## tetragonal Al2HgS4 [P-42c], temperature: 300
ML-r2SCAN results
κ_L (avg., isotopically pure, 300 K, r2SCAN-BTE): 2.6 W m-1 K-1